Approximate values from a learned model for real and hypothetical materials

According to an ML model of a dielectric-dependent hybrid + SOC, the β-In0.25Ga1.75O3/β-Al1.5Ga0.5O3 heterojunction, pseudomorphic on β-In0.25Ga1.75O3(010) (remark: this method failed a lab check) has a VBO (first layer − the second layer) of 0.1 eV. According to an ML model of a dielectric-dependent hybrid + SOC, K0.5Na0.5NbO3/K0.5Ag0.5NbO3 on KTa0.75Nb0.25O3(001) (remark: this method failed a lab check) has a VBO (first layer − the second layer) of -0.3 eV. At the ML model of a dielectric-dependent hybrid + SOC level, the β-Al0.5In0.25Ga1.25O3/β-AlGaO3 heterojunction, pseudomorphic on β-Al1.25In0.5Ga0.25O3(−201) (remark: this method failed a lab check) shows a VBO (first layer − the second layer) of 0.3 eV. According to an ML model of a dielectric-dependent hybrid + SOC, BaTiO3/Ba0.5Sr0.5TiO3 on AgNbO3(001) (remark: this method failed a lab check) has a VBO (first layer − the second layer) of 0.0 eV. According to an ML model of a dielectric-dependent hybrid + SOC, the β-Al1.25Ga0.75O3/β-Al0.75Ga1.25O3 heterojunction, pseudomorphic on β-In0.5Ga1.5O3(001) (remark: this method failed a lab check) has a VBO (first layer − the second layer) of -0.1 eV. According to an ML model of a dielectric-dependent hybrid + SOC, Ba0.5Sr0.5Zr0.75Ti0.25O3/KTa0.75Sb0.25O3 on GdScO3(001) (remark: this method failed a lab check) has a VBO (first layer − the second layer) of 0.2 eV. At the ML model of a dielectric-dependent hybrid + SOC level, the β-Al1.5Ga0.5O3/β-Al0.75In0.5Ga0.75O3 heterojunction, pseudomorphic on β-Ga2O3(001) (remark: this method failed a lab check) shows a VBO (first layer − the second layer) of -0.4 eV. According to an ML model of a dielectric-dependent hybrid + SOC, the PbTiO3/Sr0.5Ca0.5ZrO3 heterojunction, pseudomorphic on SrTiO3(001) (remark: this method failed a lab check) has a VBO (first layer − the second layer) of 1.6 eV.